Estimated by a model fitted to DFT

P2₁/c Co₂Al₉(101) grown on P3̄m1 PtSe₂(0001); ML-predicted r2SCAN+rVV10; work of interfacial separation 1.3 J/m2